Machine-learning estimates for possibly hypothetical materials (not first-principles results):

Ir6Ge2B (space group P-62m), Ir and Ge on each other's sites, charge: 0 | ML-r²SCAN | energy to exchange two nearby atoms: 1.61 eV
AgNiPr (space group P-62m, no. 189), Ni–Ag antisite pair, charge: 0 | ML-r²SCAN | energy to exchange two nearby atoms: 0.41 eV
Al6Co3GeAs2 (space group Fmmm), Co and Ge on each other's sites, charge: 0 | ML-r²SCAN | energy to exchange two nearby atoms: 1.32 eV
Ta3V3Sn2 (space group R32), Ta and V on each other's sites, charge: 0 | ML-r²SCAN | energy to exchange two nearby atoms: 0.05 eV
O5Sc2Zn2 (space group Pnnm, no. 58), Zn–Sc antisite pair, charge: 0 | ML-r²SCAN | energy to exchange two nearby atoms: 0.65 eV
La2MnS6Zr (space group P21/c, no. 14), Mn–Zr antisite pair, charge: 0 | ML-r²SCAN | energy to exchange two nearby atoms: 0.60 eV
O2SeZn3 (space group Cc, no. 9), Zn–Se antisite pair, charge: 0 | ML-r²SCAN | energy to exchange two nearby atoms: 5.21 eV
AlSnZr2 (space group P21/m, no. 11), Zr–Sn antisite pair, charge: 0 | ML-r²SCAN | energy to exchange two nearby atoms: 2.83 eV
Fe13Ga3 (space group Amm2), Fe and Ga on each other's sites, charge: 0 | ML-r²SCAN | energy to exchange two nearby atoms: -0.01 eV
Ag2MnSiSe4 (space group Pmn21), Ag and Mn on each other's sites, charge: 0 | ML-r²SCAN | energy to exchange two nearby atoms: 0.18 eV
Sr2Ge (space group Pnma), Sr and Ge on each other's sites, charge: 0 | ML-r²SCAN | energy to exchange two nearby atoms: 4.62 eV
CCr6N3 (space group R3, no. 146), Cr–C antisite pair, charge: 0 | ML-r²SCAN | energy to exchange two nearby atoms: 4.77 eV
MgO5Si2 (space group Cmcm, no. 63), Mg–Si antisite pair, charge: 0 | ML-r²SCAN | energy to exchange two nearby atoms: 1.36 eV
Li6N8Zn9 (space group Imm2, no. 44), Li–Zn antisite pair, charge: 0 | ML-r²SCAN | energy to exchange two nearby atoms: 0.29 eV
VO(AsO4) (space group Pnma), As and V on each other's sites, charge: 0 | ML-r²SCAN | energy to exchange two nearby atoms: 1.41 eV
BiKO3 (space group P-31c, no. 163), K–Bi antisite pair, charge: 0 | ML-r²SCAN | energy to exchange two nearby atoms: 4.53 eV